Estimated by a model fitted to DFT

| crystal | space group | system | functional | result |
|---|---|---|---|---|
| 4H-SiC | - | Be on C's site next to interstitial K | surrogate HSE06 | fixed-charge binding energy for Be_C(0) + K_i(+1) → Be_C–K_i(+1) 0.88 eV |
| corundum (Al2O3) | - | complex of one Ni atom in an interstitial position and the Al monovacancy at nearest-neighbour separation | estimated HSE06 | binding energy for v_Al(-1) + Ni_i(+2) → v_Al–Ni_i(+1) 4.17 eV |
| Hf0.5Zr0.5O2 in hafnia's polar orthorhombic form, with Hf and Zr in alternate (001) planes | - | Br atom occupying an O site paired with P replacing a Zr atom | ML-predicted HSE06 | neutral-state association energy 2.39 eV |
| wurtzite GaN | - | Lu on the Ga site paired with interstitial N | estimated HSE06 | complex binding energy, Lu_Ga(0) + N_i(+1) → Lu_Ga–N_i(+1) 0.08 eV |
| alpha-quartz SiO2 | P3221 | substitutional Ag on the Si sublattice paired with Zr substituting for Si | ML-predicted HSE06 | charge-conserving binding energy for Ag_Si(-2) + Zr_Si(0) → Ag_Si–Zr_Si(-2) 0.4 eV |
| β-Ga2O3 | C2/m | nearest-neighbour pair of Lu at a site normally held by Ga and an extra Na atom between lattice sites | ML-HSE06 | binding energy for all-neutral constituents 0.07 eV |
| zinc-blende GaAs | - | Cu on Ga's site next to Ta on Ga's site | ML-estimated HSE06 | binding energy (positive if they attract) (between neutral defects) 2.06 eV |
| diamond cubic Si | Fd-3m | interstitial Cu adjacent to a single Cr interstitial | ML-HSE06 | binding energy (positive if they attract) (Cr_i(+1) + Cu_i(+1) → Cr_i–Cu_i(+2)) -0.09 eV |
| monoclinic HfO2 | - | nearest-neighbour pair of the Co_i defect and Lu on the Hf sublattice | surrogate HSE06 | complex binding energy with E_F at the host's own trapped hole's level 0.43 eV |
| rutile TiO2 | P42/mnm | Co_i-Ni_i complex | estimated HSE06 | fixed-charge binding energy (q = +2) 0.08 eV |
| InGaZnO4 | P2/m | nearest-neighbour configuration of a vacancy on the Zn sublattice and Ta substituting for Ga, an ordered alloy | ML-HSE06 | binding energy at E_F = the conduction band's bottom 1.75 eV |
| wurtzite AlN | P63mc | Ca on Al's site next to interstitial Mn | ML-HSE06 | binding energy, neutral complex from neutral partners 3.21 eV |
| cubic BN | - | Hf_B-V_B pair | ML-HSE06 | complex binding energy with E_F at the conduction band's bottom 2.5 eV |
| bixbyite In2O3 | - | substitutional Si on the In site with a single Ag atom replacing In as its nearest neighbour | ML-estimated HSE06 | equilibrium binding energy at the conduction band's bottom 1.08 eV |
| monoclinic ZrO2 | P21/c | substitutional La on the Zr sublattice paired with Se substituting for O | ML-HSE06 | energy lowering upon pairing, La_Zr(+1) + Se_O(+4) → La_Zr–Se_O(+5) 1.3 eV |